Source of all values: a machine-learned model estimating the named method's output, not calculations or measurements. Some random noise has been added.

The entry for the germanium–hafnium complex (Ge(Ga)–Hfᵢ) in gallium antimonide-I records the ML-predicted hybrid DFT (HSE06) E_b for neutral defects (energy released on pairing) as 0.7 eV.
The binding energy (neutral defects, energy cost of separating the pair) obtained with ML-predicted hybrid DFT (HSE06) for C on Ce's site next to interstitial B in ceria (CeO2) (Fm-3m) is 3.76 eV.
Estimated binding energy (positive if they attract) (between neutral defects) for Ba incorporated on the Ca sublattice neighboring a Ca-site vacancy in CaF2 (Fm-3m) (ML-predicted hybrid DFT (HSE06)): 0.3 eV.
ML-predicted hybrid DFT (HSE06) | a defect pair in ML MoS2 with the Nb_Mo substitutional defect next to one carbon atom adsorbed on the sheet | binding energy (energy released when two neutral defects form a neutral pair) | -0.2 eV
System: Li on W's site next to Sc on W's site in 2H-WS2 (P63/mmc); functional: ML-predicted hybrid DFT (HSE06); binding energy of the complex for neutral pair from neutral constituents (positive if bound): 0.6 eV.
Note that the ML-predicted hybrid DFT (HSE06) binding energy for neutral pair from neutral constituents (positive = bound) for a Hf interstitial defect neighboring an Au interstitial defect (Hf_i–Au_i) in θ-Al2O3 is 3.4 eV.
The binding energy (positive if they attract) (between neutral defects) for the Se–Br complex (Se_N–Br_N) in h-boron nitride (P63/mmc), according to ML-predicted hybrid DFT (HSE06), is 2.7 eV.
